Machine-learning estimates for possibly hypothetical materials (not simulated directly)

We ran ML-HSE06 with spin–orbit coupling on the junction between Ga0.375In0.625As and In0.125Al0.875As0.1875Sb0.8125, coherently strained to (001)-oriented InP (remark: this method failed a lab check) and found that its barrier height for electrons going from In0.625Ga0.375As to In0.125Al0.875As0.1875Sb0.8125 is 0.95 eV. We ran ML-HSE06 with spin–orbit coupling on the junction between GaSb and Al0.4375Ga0.5625As0.25Sb0.75, coherently strained to (001)-oriented GaSb (remark: this method failed a lab check) and found that its barrier height for electrons going from GaSb to Al0.4375Ga0.5625As0.25Sb0.75 is 0.14 eV. We ran ML-HSE06 with spin–orbit coupling on the junction between InAs and In0.375Al0.5Ga0.125As, coherently strained to (001)-oriented In0.625Al0.375As (remark: this method failed a lab check) and found that its barrier height for electrons going from InAs to In0.375Al0.5Ga0.125As is 0.67 eV. When the junction between MgSe0.6875S0.3125 and CdTe0.3125Se0.6875, coherently strained to (110)-oriented InP is calculated with ML-HSE06 with spin–orbit coupling (remark: this method failed a lab check), the barrier height for electrons going from MgS0.3125Se0.6875 to CdSe0.6875Te0.3125 is -1.00 eV.